ML estimates for real and hypothetical materials (not first-principles results)

At the ML-HSE06 level, a MgVSe2(211) slab (space group Fm-3m) (from the bulk band edges) shows a valence band maximum below the vacuum level of 5.20 eV.

At the ML-HSE06 level, a BaPt2Se3(103) slab (space group P41212) (from the bulk band edges) shows a valence band maximum below the vacuum level of 5.26 eV.

At the ML-HSE06 level, the (10-11) surface of MnSO3 (space group R-3) (from the bulk band edges) shows a valence band maximum below the vacuum level of 7.03 eV.

At the ML-r2SCAN+U level, a NiSb3O6(110) slab (space group Pbam) (from the bulk band edges) shows a valence band maximum below the vacuum level of 5.72 eV.

At the ML-HSE06 level, a WO3(001) slab (space group P21/m) (from the bulk band edges) shows a valence band maximum below the vacuum level of 9.49 eV.

According to ML-HSE06, a TiPdSi(111) slab (space group F-43m) (from the bulk band edges) has a valence band maximum below the vacuum level of 4.44 eV.

According to ML-HSE06, a Pb2CrTaO6(10-1) slab (space group P21/c) (from the bulk band edges) has a valence band maximum below the vacuum level of 5.72 eV.

According to ML-r2SCAN, the (210) surface of La2Si2O7 (space group Pnma) (from the bulk band edges) has a valence band maximum below the vacuum level of 6.92 eV.

At the ML-r2SCAN level, a MgZnSi2As2P2(011) slab (space group I212121) (from the bulk band edges) shows a valence band maximum below the vacuum level of 4.89 eV.

According to ML-r2SCAN, a La2MgSiO6(11-20) slab (space group R-3) (from the bulk band edges) has a valence band maximum below the vacuum level of 6.54 eV.

At the ML-r2SCAN+rVV10 level, the (110) surface of Tl2HfCl6 (space group Fm-3m) (from the bulk band edges) shows a valence band maximum below the vacuum level of 7.61 eV.

According to ML-r2SCAN+rVV10, the (001) surface of ZnAs2F12 (space group P-1) (from the bulk band edges) has a valence band maximum below the vacuum level of 11.16 eV.

According to ML-r2SCAN+U, a Sr3Fe4V6O24(01-1) slab (space group P-1) (from the bulk band edges) has a valence band maximum below the vacuum level of 7.38 eV.

According to ML-HSE06, a Li2SiF6(111) slab (space group Fm-3m) (from the bulk band edges) has a valence band maximum below the vacuum level of 10.46 eV.

According to ML-HSE06, an Y11BeW12O48(101) slab (space group P1) (from the bulk band edges) has a valence band maximum below the vacuum level of 5.01 eV.

At the ML-HSE06 level, a LaPuS3(011) slab (space group Pnma) (from the bulk band edges) shows a valence band maximum below the vacuum level of 5.20 eV.

According to ML-HSE06, a Ga2GeS(001) slab (space group I-42d) (from the bulk band edges) has a valence band maximum below the vacuum level of 5.14 eV.

At the ML-r2SCAN level, a Na2PdC2(10-10) slab (space group P-3m1) (from the bulk band edges) shows a valence band maximum below the vacuum level of 3.07 eV.

According to ML-HSE06, the (211) surface of MgCd3S4 (space group I-42m) (from the bulk band edges) has a valence band maximum below the vacuum level of 6.79 eV.

According to ML-r2SCAN+rVV10, a BiAuP2S6(01-12) slab (space group R3) (from the bulk band edges) has a valence band maximum below the vacuum level of 6.07 eV.

At the ML-HSE06 level, the (010) surface of Cu9O2(PO4)4(OAg)2 (space group P-1) (from the bulk band edges) shows a valence band maximum below the vacuum level of 7.23 eV.

At the ML-r2SCAN level, a Ti3N4(111) slab (space group Fd-3m) (from the bulk band edges) shows a valence band maximum below the vacuum level of 4.32 eV.

According to ML-r2SCAN, the (110) surface of SbGa2S4 (space group P4/nnc) (from the bulk band edges) has a valence band maximum below the vacuum level of 5.58 eV.

According to ML-r2SCAN, a Cd2ZnS3(001) slab (space group Imm2) (from the bulk band edges) has a valence band maximum below the vacuum level of 5.88 eV.

At the ML-r2SCAN+rVV10 level, a Ba5SiO4I6(110) slab (space group C2/c) (from the bulk band edges) shows a valence band maximum below the vacuum level of 6.19 eV.

According to ML-r2SCAN+rVV10, the (110) surface of Ge15RuTe8Se8 (space group P1) (from the bulk band edges) has a valence band maximum below the vacuum level of 4.72 eV.

According to ML-HSE06, an AgSiF6(01-2) slab (space group P-1) (from the bulk band edges) has a valence band maximum below the vacuum level of 10.70 eV.

According to ML-r2SCAN, a CaZn2F6(10-11) slab (space group P-31m) (from the bulk band edges) has a valence band maximum below the vacuum level of 8.57 eV.

At the ML-r2SCAN level, a Sr2SmCu2NbO8(100) slab (space group P-1) (from the bulk band edges) (remark: 4f levels left out) shows a valence band maximum below the vacuum level of 5.40 eV.

At the ML-r2SCAN level, the (11-20) surface of HgGaPS (space group R3m) (from the bulk band edges) shows a valence band maximum below the vacuum level of 5.57 eV.

According to ML-HSE06, a Cu15TiMo8O32(001) slab (space group P1) (from the bulk band edges) has a valence band maximum below the vacuum level of 5.74 eV.

According to ML-r2SCAN, a RuW2Te4(001) slab (space group P-1) (from the bulk band edges) has a valence band maximum below the vacuum level of 4.70 eV.